* Al₃Nb₉Hf₆B₉C₈ [P3m1]: ML-DFT (r2SCAN) bulk modulus 232 GPa
* K2CdTiSe4 [I-42m]: ML-r2SCANh electronic permittivity 4.95
* junction between β-Ga₂O₃ and β-Al₁.₅Ga₀.₅O₃ (substrate: β-Al₀.₇₅In₀.₂₅GaO₃(001)): an ML model of a dielectric-dependent hybrid with spin–orbit coupling (remark: this method failed a lab check) hole barrier from the first layer into the second 0.27 eV
* Ti4Fe4SnB6O24 [Cm]: ML-hybrid DFT (HSE06) predicted band gap 1.83 eV
* Pr2GdSi9Pd3 [P-4], neutral Si vacancy, Si-rich: ML-r2SCAN+rVV10 formation energy 0.58 eV
* bcc tantalum, iron dissolved at low concentration: ML-DFT (r2SCAN) heat of solution from its element 0.37 eV
* ordered Rb₂AgSb₀.₈₇₅P₀.₁₂₅ [Fdd2], substitutional gold impurity at the silver site: ML-hybrid DFT (HSE06) (remark: further charges may be stable) transition level above valence band (+1/0) 0.23 eV
* Fd-3m TiW(110) [bcc (110)] on Immm V3B4(001): ML-r2SCAN+rVV10 (remark: this method failed a lab check) work of separation 5.13 J/m²
* (1 0 1) IrSnCuSe₄ surface [Imma], from the bulk band edges: ML-DFT (r2SCAN) ionization energy 4.99 eV
* Pb2Sb2Te5 [P-3m1]: ML-r2SCAN+rVV10 hole mass 0.191 m_e
* Mg₂HfSr₃O₉ [C2]: ML-r2SCAN+U and HSE06 static dielectric constant 18.1
* (1 1 0) Zn₂VHf surface [Pmn2₁]: ML-DFT (r2SCAN) work function 4.14 eV
* Ag₃Cr [Pm3̄m], migration of the silver interstitial, path: the easiest: ML-r2SCAN on a learned potential's paths migration barrier 0.08 eV
* AgFeZn₃Mn [Cmcm]: ML-DFT (r2SCAN) plasma frequency 4.90 eV
* ML MoTe₂/1T-TaS₂ interface: ML-r2SCAN+rVV10 unrelaxed work of separation 0.34 J/m²
* ZnBeGe₂As₄ [I4̄], substitutional holmium impurity at the zinc site: ML-r2SCAN with HSE06 band edges (remark: further charges may be stable; 4f levels left out) transition level above valence band (+1/0) 1.21 eV
* amorphous Si58Al24Ti18 oxynitride with 33% N: an ML model of a learned potential density 2.86 g/cm³
* V7In [I4/mmm], (101) surface: ML-DFT (r2SCAN) work function 3.95 eV
* Ru₈Zr₄BaO₂₄ [P1̄]: ML-DFT (r2SCAN) shear modulus 69 GPa
* Ga₂₄Ge₁₃Se₆₃ glass: ML-r2SCAN with HSE06's shift (remark: a learned potential made the glass; this method failed a lab check) predicted Tauc gap 1.63 eV
* monolayer antimonene on Ru(10-10): ML-r2SCAN+rVV10 unrelaxed work of separation 3.65 J/m²
* junction between AgNbO₃ and Ba₀.₅Sr₀.₅TiO₃ (substrate: SrTiO₃(001)): an ML model of a dielectric-dependent hybrid with spin–orbit coupling (remark: this method failed a lab check) hole barrier from the first layer into the second 0.56 eV
* monolayer antimonene on Pt3Sn(111): ML-r2SCAN+rVV10 with HSE06 band edges (remark: this method failed a lab check) electron barrier 0.82 eV
* 54ZrO₂–46TeO₂ glass (mol%): ML-r2SCAN+rVV10 (remark: a learned potential made the glass) Young's modulus 72 GPa
* SiNiSbPd [P4/mmm]: ML-DFT (r2SCAN) formation energy -0.23 eV/atom
* Y3BeCr2PS8 [P-1]: ML-DD-r2SCANH with spin-orbit coupling predicted band gap 1.44 eV
* Cu₂SiSe₃ [Cc], selenium-on-silicon antisite defect: ML-r2SCAN+rVV10 with HSE06 band edges (remark: further charges may be stable) transition level above valence band (0/-1) 0.63 eV
* (2 0 1) AlCa₃As₃ surface [Pnma]: an ML model of the study of adsorption in HSE06 (starting from r2SCAN+rVV10's structures) adsorption energy of O by HSE06 -0.10 eV
* ordered Mg₀.₅Zn₀.₅O [P4̄m2], substitutional nitrogen impurity at the oxygen site, in the growth that favours it most: ML-r2SCAN+rVV10 with HSE06 band edges (remark: further charges may be stable) formation energy with Fermi level in mid gap 2.77 eV
* (1 1 0) Ir₄Pt₅ surface [I4/mmm]: ML-RPBE adsorption energy of O by RPBE 0.92 eV
* Ge₁₄Sb₆Se₈₀ glass: ML-r2SCAN+D3 (remark: a learned potential made the glass) predicted gap without tail states 1.59 eV
* Rb2HfGeO5 [Cmcm], Rb migration by the vacancy mechanism, charge: 2, path: the easiest: ML-HSE06 on a learned potential's paths migration barrier 0.59 eV